# ML estimates (not simulated directly)

monoclinic Sn1 Sr5 Te6 (space group C2/m, No. 12) by ML-r2SCAN+rVV10 -> hole eff. mass 2.2 m₀
orthorhombic Ge5 W6 (space group Ibam, No. 72), Ge/W site exchange, charge: 0 by ML-r²SCAN -> site-exchange energy for two neighboring atoms 1.9 eV
triclinic Al3 Fe2 In3 O12 (space group P-1, No. 2) by ML-r²SCAN -> electronic dielectric constant 4.3
monoclinic Ag1 Ba1 S3 Tb1 (space group C2/m, No. 12) by ML-HSE06 -> electronic dielectric constant 5.7
AuTc/a-HfO2 gate stack by ML-r²SCAN (remark: a learned potential made the glass) -> ideal work of separation with unrelaxed surfaces 0.8 J m-2
Ag3Sb on top of Ge(111) by ML-r2SCAN with HSE06 band edges (remark: this method failed a lab check) -> barrier height Φ_Bn 0.6 eV
orthorhombic Au1 Ca3 (space group Cmcm, No. 63) by ML-r²SCAN -> E_f -0.5 eV atom⁻¹
cubic As8 Ga7 In1 (space group F-43m, No. 216), point defect H(i) by an ML model of the study of a defect (r2SCAN, against HSE06's band edges) (remark: further charges may be stable) -> defect formation energy (DFE) with E_F at the center of the band gap, under defect-favoring growth conditions 2.0 eV
tetragonal C8 Pd3 Ta1 Zr5 (space group P-42m, No. 111) by ML-r²SCAN -> modulus of elasticity in shear 128 GPa
Ca2Ni2Zn (space group Immm) by ML-r2SCAN+rVV10 -> bulk modulus B_0 68 GPa
Ti3Ag4Zr4 (space group Immm) by ML-r²SCAN -> electron-phonon resistivity at 300 K 82 uOhm cm
orthorhombic As1 Au3 (space group Pmmn, No. 59), (114) slab by ML-r²SCAN -> surface formation energy 0.5 J m-2
palmierite-type Ba3(PO4)2, point defect Hf(O), at the chemical potential limit most favorable to the defect by ML-r2SCAN with HSE06 band edges (remark: further charges may be stable) -> E_form (E_F at midgap) 4.5 eV
Pnma Pd3B(110) on P3121 Te(10-10), fit 2 by ML-r2SCAN+rVV10 with HSE06 band edges (remark: this method failed a lab check) -> barrier height Φ_Bn 0.3 eV
a-Zr0.6Al0.4O1.8/Ge interface by ML-r2SCAN with hybrid band edges (remark: a learned potential made the glass; this method failed a lab check) -> barrier height for electrons going from Ge to Zr0.6Al0.4O1.8 2.5 eV
tetragonal Cl4 Ga2 Se1 (space group I4/mmm, No. 139), (101) slab by ML-r2SCAN+rVV10 -> ionization energy 7.0 eV